A fitted model's guesses for real and hypothetical materials (not simulated directly).

## rhombohedral PdIn2Mg7YLi [R-3m, no. 166]
ML-DFT (r2SCAN) results
reflectance at 450 nm: 68 %

## SrS2 [C2/m]
ML-r2SCAN+rVV10 shifted to the HSE06 gap results
estimated E_onset − Eg: 0.36 eV